Estimated by a model fitted to DFT

According to ML-predicted HSE06, the Mo_Ga-K_i pair in β-Ga2O3 has a Fermi-level-dependent binding energy at the host's own trapped hole's level of -1.02 eV.
According to ML-estimated HSE06, the Ni_Hf-C_i complex in monoclinic HfO2 has a complex binding energy, Ni_Hf(-3) + C_i(-2) → Ni_Hf–C_i(-5) of -0.18 eV.